Machine-learning estimates (not calculations):

Calculations on a Ni(111) (Fm3̄m)/GaGeTe(0001) (R3̄m) junction with ML-r²SCAN+rVV10 (remark: this method failed a lab check) yield a work of interfacial separation of 1.05 J m-2.
With ML-r²SCAN with hybrid band edges, we obtain for a-Al₀.₆Ge₀.₄O₁.₇ deposited on 1L MoS₂ (remark: a learned potential made the glass; this method failed a lab check) a conduction band offset (barrier for electrons) of 1.28 eV.
With ML-DFT (r2SCAN), we obtain for the (2 1 1̄) surface plane of hafnium tin oxide (Hf₃SnO₈) in P2/c, no. 13 an IP of 7.02 eV.
With ML-r²SCAN+rVV10, we obtain for a-Pb₀.₅₅Sc₀.₂₇Al₀.₁₈O₁.₂₂₅ (remark: a learned potential made the glass) a gravimetric density of 6.59 g/cc.
With ML-r²SCANh, we obtain for CrNdOTe in P4/nmm, no. 129 an εs of 16.9.
Calculations on Pm-3m LaMg(100) on Fm-3m MgSe(100) with ML-r²SCAN+rVV10 with HSE06 band edges (remark: this method failed a lab check) yield an electron barrier height of 0.04 eV.
Calculations on the ZnTiO₃(0001) (ilmenite type)/Os(0001) interface with ML-r²SCAN+rVV10 with HSE06 band edges yield an electron barrier height of 2.14 eV.
With ML-DFT (r2SCAN), we obtain for LiHoSe₂O₈ in I4̄, no. 82 (remark: without LO-TO splitting) a highest-frequency Γ mode without LO–TO splitting of 879 cm⁻¹.
Calculations on the (1 1 2) surface plane of TiPd₄Sc₃ intermetallic in I4/mmm, no. 139 with ML-DFT (r2SCAN) yield a surface formation energy of 1.47 J m-2.
Calculations on CsGeSbS₄ in P2₁, no. 4 with ML-r²SCAN+rVV10 yield a hole effective mass of 2.48 m0.
With ML-r²SCAN+rVV10, we obtain for CaC₂O₄N₄H₆ in P2₁/c, no. 14 a hole effective mass of 6.3 m0.
With ML-evGW0, we obtain for Ta₂SrSi₄O₁₄ in Pc, no. 7 an estimated band-gap energy of 7.46 eV.
With ML-DFT (r2SCAN), we obtain for ScNiPdGa intermetallic in F4̄3m, no. 216 an estimated band-gap energy of 0.00 eV.
With ML-DFT (r2SCAN), we obtain for the neutral v_Fe defect in Fe₂HfNb intermetallic in Fm3̄m, no. 225 (Fe-rich regime) a formation energy of 1.14 eV.
With ML-r²SCAN with HSE06 band edges, we obtain for MoB on InP(001) (remark: this method failed a lab check) an electron barrier height of 0.39 eV.
Calculations on monolayer GaS on HfN(100) with ML-r²SCAN+rVV10 yield an energy per unit area to separate the interface into unrelaxed slabs of 1.91 J m-2.